Estimated by a model fitted to DFT

## trigonal Ta2C(10-10) on a K2NiF4-type Ba2ZrS4(001) substrate
ML-estimated r²SCAN+rVV10 results
remark: this method failed a lab check: work of separation
work of separation: 2.2 J/m^2

## Al3Sc(111) on a Sr-terminated SrMoO3(001) (cubic perovskite type) substrate
ML-estimated r²SCAN+rVV10 results
remark: this method has passed no lab check, and failed one on pairs that react
work of separation: 1 J/m^2

## Ni(001) on a NiSi2(111) (fluorite type) substrate
ML-estimated r²SCAN+rVV10 results
remark: this method has passed no lab check, and failed one on pairs that react
work of separation: 4.1 J/m^2

## hexagonal Hf5Al3N(10-10) on a tetragonal Pb2ZrTiO6(100) [perovskite (110)] substrate
ML-estimated r²SCAN+rVV10 results
remark: this method failed a lab check: work of separation
work of separation: 2.8 J/m^2